Approximate values from a learned model for known or invented materials

At the ML-r²SCAN level, MgGa2SiN4 (C2/m) shows a density of 4.7 g/cm³. At the ML-r²SCAN level, Pd2Au2V3 (C2/m) shows a density of 12 g/cm³. According to ML-r²SCAN, BiTe2 (Immm) has a density of 7.3 g/cm³. According to ML-r²SCAN, Nb5(NH2)N8 (P2) has a density of 5.5 g/cm³. According to ML-r²SCAN, P2Cl4 (P-1) has a density of 2.0 g/cm³. According to ML-r2SCAN+rVV10, LaSBr (P21/c) has a density of 4.7 g/cm³. According to ML-r2SCAN+rVV10, YZrWOs3 (P63mc) has a density of 14 g/cm³. At the ML-r²SCAN level, Y6AsSe5 (C2/m) shows a density of 5.8 g/cm³. At the ML-r2SCAN+rVV10 level, BaOsBr6 (R-3m) shows a density of 5.4 g/cm³. At the ML-r2SCAN+U level, Ca2V2O7 (C2/m) shows a density of 3.1 g/cm³. At the ML-r²SCAN level, TlReSe3 (R-3) shows a density of 7.8 g/cm³. According to ML-r2SCAN+rVV10, TaWS4 (Pm) has a density of 7.3 g/cm³. At the ML-HSEsol level, Rb2Li3In3HgH16 (R3m) shows a density of 3.3 g/cm³. According to ML-r2SCAN+rVV10, CaNPH6Br3 (Pm) has a density of 2.6 g/cm³. At the ML-r2SCAN+rVV10 level, La4CSe3 (P2/c) shows a density of 6.3 g/cm³. According to ML-r²SCAN, LaYGa (P4/nmm) has a density of 5.6 g/cm³.